Please note that all values here are machine-learned estimates of the indicated method's results, not actual calculations or measurements. Some random noise has been added.

For reference, the surrogate HSE06 pair binding strength (energy by which the neutral pair lies below its separate neutral constituents) for one Cu atom in place of a host Mo atom directly beside Sb substituting for S in MoS2 (P63/mmc) is about 1.1 eV.
Within surrogate HSE06, the defect-defect binding energy for the first-neighbour pair formed by Ta at an interstitial site and an extra F atom between lattice sites in rutile GeO2 (remark: all defects neutral) comes to 4.66 eV.
Our surrogate HSE06 estimate of the defect binding energy (pair and separate parts all uncharged, positive means bound) for substitutional S on the O site and the Cu_Ti substitutional defect on neighbouring sites in SrTiO3 (I4/mcm) is 1.21 eV.
Result for a single Sb atom replacing O with a single Al atom replacing Ga as its nearest neighbour in Ga2O3 (C2/m), surrogate HSE06 level, binding energy (energy released when two neutral defects form a neutral pair): -0.8 eV.
For the binding energy (drop in energy from two distant neutral defects to one neutral pair) for interstitial Ta and Ba on the In sublattice side by side in InP (F-43m), the surrogate HSE06 value is 2.3 eV.
Surrogate HSE06 neutral-pair binding energy (positive when the pair is more stable than its separate neutral parts) for an extra Co atom between lattice sites and a single W interstitial on neighbouring sites in SnO (P4/nmm): 0.8 eV.
In this work, the binding energy (separated minus paired, all defects neutral) for the S monovacancy immediately neighbouring a single Se atom replacing S in bulk 2H-WS2 at the surrogate HSE06 level is about 0.61 eV.
